Values estimated by a neural network for possibly hypothetical materials (not calculations)

We ran ML-r²SCAN on Mn₄Zn₅Ga₂ in P2/m and found that its bare plasma frequency ω_pl is 2.9 eV.

We ran ML-r²SCAN on Mg₉Zn₂₀Ag₆Sn₁₂Pd₈ in I4̄2m and found that its bare plasma frequency ω_pl is 4.1 eV.

We ran ML-r²SCAN on AgTi2S4 in C2/m and found that its bare plasma frequency ω_pl is 2.5 eV.

We ran ML-r²SCAN on Zr₅P₄ in P6₃/mcm and found that its bare plasma frequency ω_pl is 3.0 eV.

We ran ML-r2SCAN+rVV10 on K₅YZr₃Se₈ in Fm3̄m and found that its bare plasma frequency ω_pl is 2.0 eV.

We ran ML-r²SCAN on BaCa₂Al in P4mm and found that its bare plasma frequency ω_pl is 2.5 eV.

We ran ML-r²SCAN on V12CN3 in C2/m and found that its bare plasma frequency ω_pl is 2.8 eV.

We ran ML-r2SCAN+rVV10 on Ba₆Ir₂ON in Fm3̄m and found that its bare plasma frequency ω_pl is 2.9 eV.

We ran ML-r²SCAN on Ti₄Co₅Mn in P4/mmm and found that its bare plasma frequency ω_pl is 3.4 eV.

When Y3NiCu3Ge2 in P-62m is calculated with ML-r²SCAN, the bare plasma frequency ω_pl is 3.2 eV.

We ran ML-r2SCAN+rVV10 on SiTeS₂ in Imm2 and found that its bare plasma frequency ω_pl is 2.9 eV.

We ran ML-r²SCAN on Li₆Hg₂O in Fm3̄m and found that its bare plasma frequency ω_pl is 5.5 eV.